Machine-learning estimates, not calculations

Calculations on CoSi (100) (P213) on Cu3Sn (021) (Pmmn) with ML-estimated r2SCAN+rVV10 yield a work of separation W_sep of 2.4 J/m^2. With ML-estimated r2SCAN+rVV10, we obtain for P4/nmm NdOCl(001) on Pm-3m UO3(100) a work of separation W_sep of 0.9 J/m^2. With ML-estimated r2SCAN+rVV10, we obtain for YGa2 (11-20) (P6/mmm) on Pt2Si (112) (I4/mmm) a work of separation W_sep of 2.8 J/m^2. Calculations on Cr5B3 (001) (I4/mcm) on YH2 (110) (Fm-3m) with ML-estimated r2SCAN+rVV10 yield a work of separation W_sep of 2.4 J/m^2.